Surrogate-model predictions for real and hypothetical materials

| Formula | Space group | System | Functional | Remark | Result |
|---|---|---|---|---|---|
| (103)-oriented tetragonal AgAl2O4 surface | I4/mmm, no. 139 | - | ML-r²SCAN | - | work function 6.30 eV |
| (100)-oriented tetragonal Gd3Mo2O17P2Y surface | P-4, no. 81 | - | ML-r²SCAN+U | - | surface energy 0.88 J/m2 |
| Cr | Fm-3m | dilute Co solute | ML-r²SCAN | - | heat of solution from its element 0.49 eV |
| Os(0001) in contact with corundum-type Ga2O3(11−20) | - | - | ML-r²SCAN+rVV10 with HSE06 band edges | - | electron barrier 1.14 eV |
| Rh(111) in contact with TeO2(100) | - | - | ML-r²SCAN+rVV10 with HSE06 band edges | - | electron barrier 2.10 eV |
| RbYS2(11-20) with a PrMg2(111) overlayer | - | - | ML-r²SCAN+rVV10 | this method failed a lab check | work of separation 0.88 J/m² |
| GdPoCl | Pmmn | - | ML-r²SCAN+rVV10 | - | hole mass 0.43 m_e |
| trigonal B2Ru5Ti3VZn2 | P3m1, no. 156 | - | ML-r²SCAN+rVV10, from the Fermi surface | - | mean plasma frequency 2.41 eV |